Source of all values: a machine-learned model estimating the named method's output, not calculations or measurements. Some random noise has been added.

Checked the ML-estimated DFT-r2SCAN interfacial dopant segregation energy for an extra Nb atom between lattice sites at the Ge(001) face beneath a layer of YPb<sub>3</sub> (remark: an idealized interface) and got -2.4 eV.
Result for Mo at an interstitial site at the a-SiO<sub>1.22</sub>N<sub>0.52</sub>/SiGe(001) interface (remark: an idealized interface; a learned potential made the glass), ML-estimated DFT-r2SCAN level, segregation energy (best interface site versus semiconductor bulk, negative values favour pile-up): about -1.2 eV.
The table lists the ML-estimated DFT-r2SCAN interface segregation energy for a single Hf interstitial at the interface that SiGe(110) forms with Er<sub>2</sub>Pt (remark: an idealized interface) as -2.53 eV.
The predicted energy of segregation (dopant at the optimal interface site minus dopant in the semiconductor) for the In/Si(110) heterointerface hosting the vanadium interstitial (remark: an idealized interface), using ML-estimated DFT-r2SCAN, is -0.9 eV.
The ML-estimated DFT-r2SCAN prediction for the segregation energy (minimum dopant energy over interface sites minus its energy within the semiconductor) of an extra Hf atom between lattice sites at the boundary between Si(001) and a film of Y<sub>3</sub>Au<sub>2</sub> (remark: an idealized interface) is -3.16 eV.
Using ML-estimated DFT-r2SCAN, we find that the segregation energy (negative when the best interface site is more stable than a site inside the semiconductor) for an interstitial S atom at the interface between Ir and SiGe(110) (remark: an idealized interface) is -2.8 eV.
The entry for Zn at an interstitial site sitting between the RhO<sub>2</sub> film and the Ge(111) surface (remark: an idealized interface) records the ML-estimated DFT-r2SCAN segregation energy (best interface site versus semiconductor bulk, negative values favour pile-up) as -2.7 eV.
Applied to an interstitial Au atom at an interface site in the Zr<sub>3</sub>Si<sub>2</sub>/Ge(110) stack (remark: an idealized interface), ML-estimated DFT-r2SCAN gives the interface segregation energy as about -1.8 eV.
At the ML-estimated DFT-r2SCAN level, the segregation energy for substitutional C on the Si site at the interface that Si(001) forms with Sc<sub>3</sub>Si<sub>5</sub> (remark: an idealized interface) is -0.3 eV.
Modelling the N interstitial at the buried interface of SrSi (relaxed from COD 1538529)-covered Si(110) (remark: an idealized interface) with ML-estimated DFT-r2SCAN, one finds that the energy of segregation (dopant at the optimal interface site minus dopant in the semiconductor) is -3.6 eV.
In this work, the dopant segregation energy for the Bi_Ge substitutional defect at the junction of Sc<sub>3</sub>Si<sub>5</sub> (AlB2 type with ordered vacancies) and Ge(001) (remark: an idealized interface) at the ML-estimated DFT-r2SCAN level is about -1.0 eV.
ML-estimated DFT-r2SCAN | an extra N atom between lattice sites at the Si(110) face beneath a layer of V<sub>3</sub>Ge (relaxed from COD 1538974) (remark: an idealized interface) | energy of segregation (dopant at the optimal interface site minus dopant in the semiconductor) | -1.4 eV
The ML-estimated DFT-r2SCAN interfacial segregation energy (energy at the preferred interface site, taking the semiconductor interior as zero) for substitutional Te on the Si site at the boundary between Si(001) and a film of V<sub>3</sub>Ge (remark: an idealized interface) is about -1.6 eV.
The predicted bulk-to-interface segregation energy for the Al-on-Si substitution at an interface site in the Hf<sub>2</sub>Cu/Si(110) stack (remark: an idealized interface), using ML-estimated DFT-r2SCAN, is about -1.5 eV.
The ML-estimated DFT-r2SCAN value of the segregation energy (dopant energy at the best interface site minus that inside the semiconductor) for the CuAl/Si(001) heterointerface hosting a single Be atom replacing Si (remark: an idealized interface) is -1.4 eV.
The ML-estimated DFT-r2SCAN result for the dopant segregation energy (best interface site relative to the semiconductor interior, negative if the interface is preferred) of B occupying one Si site at the interface of Ni<sub>3</sub>Ge on Si(111) (remark: an idealized interface) is -0.3 eV.
Applied to Se occupying one Si site at the interface of SiGe(001) with an overlayer of NiGa (remark: an idealized interface), ML-estimated DFT-r2SCAN gives the segregation energy (best interface site versus semiconductor bulk, negative values favour pile-up) as about -1.2 eV.
Result for substitutional Zn on the Si site at the interface of a-Ta<sub>0.8</sub>B<sub>0.2</sub>O<sub>2.3</sub> on Si<sub>3</sub>Ge(001) (remark: an idealized interface; a learned potential made the glass), ML-estimated DFT-r2SCAN level, interface segregation energy (lowest-energy interface site minus semiconductor bulk site): 0.19 eV.
